ML estimates for materials that may not exist:

We ran an ML model of a dielectric-dependent hybrid + spin-orbit coupling on a Sr$_{0.5}$Pb$_{0.5}$Hf$_{0.25}$Ge$_{0.75}$O$_{3}$/YAl$_{0.75}$In$_{0.25}$O$_{3}$ heterostructure grown on Sr$_{0.5}$Pb$_{0.5}$Hf$_{0.25}$Ge$_{0.75}$O$_{3}$(001) (remark: this method failed a lab check) and found that its band offset CBM(YAl$_{0.75}$In$_{0.25}$O$_{3}$) − CBM(Sr$_{0.5}$Pb$_{0.5}$Hf$_{0.25}$Ge$_{0.75}$O$_{3}$) is 2.49 eV.
We ran an ML model of a dielectric-dependent hybrid + spin-orbit coupling on Sr0.5Pb0.5Zr0.25Ge0.75O3/PbTiO3 on PrScO3(001) (remark: this method failed a lab check) and found that its band offset CBM(PbTiO$_{3}$) − CBM(Sr$_{0.5}$Pb$_{0.5}$Zr$_{0.25}$Ge$_{0.75}$O$_{3}$) is -0.79 eV.
When a CaSnO$_{3}$/LaScO$_{3}$ heterostructure grown on KTa$_{0.25}$Nb$_{0.75}$O$_{3}$(001) is calculated with an ML model of a dielectric-dependent hybrid + spin-orbit coupling (remark: this method failed a lab check), the band offset CBM(LaScO$_{3}$) − CBM(CaSnO$_{3}$) is 2.24 eV.
We ran an ML model of a dielectric-dependent hybrid + spin-orbit coupling on a BaZrO$_{3}$/BiLuO$_{3}$ heterostructure grown on NdGaO$_{3}$(001) (remark: this method failed a lab check) and found that its band offset CBM(BiLuO$_{3}$) − CBM(BaZrO$_{3}$) is -0.14 eV.
We ran an ML model of a dielectric-dependent hybrid + spin-orbit coupling on a LaGa$_{0.25}$Y$_{0.75}$O$_{3}$/BaTiO$_{3}$ heterostructure grown on Sr$_{0.5}$Ba$_{0.5}$GeO$_{3}$(001) (remark: this method failed a lab check) and found that its band offset CBM(BaTiO$_{3}$) − CBM(LaGa$_{0.25}$Y$_{0.75}$O$_{3}$) is -3.02 eV.
When a K$_{0.5}$Ag$_{0.5}$NbO$_{3}$/SrSnO$_{3}$ heterostructure grown on AgNbO$_{3}$(001) is calculated with an ML model of a dielectric-dependent hybrid + spin-orbit coupling (remark: this method failed a lab check), the band offset CBM(SrSnO$_{3}$) − CBM(K$_{0.5}$Ag$_{0.5}$NbO$_{3}$) is 0.94 eV.
When AgTaO3/BiScO3 on PbSnO3(001) is calculated with an ML model of a dielectric-dependent hybrid + spin-orbit coupling (remark: this method failed a lab check), the band offset CBM(BiScO$_{3}$) − CBM(AgTaO$_{3}$) is 0.32 eV.
We ran an ML model of a dielectric-dependent hybrid + spin-orbit coupling on a BiGaO$_{3}$/NaSbO$_{3}$ heterostructure grown on KTa$_{0.5}$Sb$_{0.5}$O$_{3}$(001) (remark: this method failed a lab check) and found that its band offset CBM(NaSbO$_{3}$) − CBM(BiGaO$_{3}$) is -1.68 eV.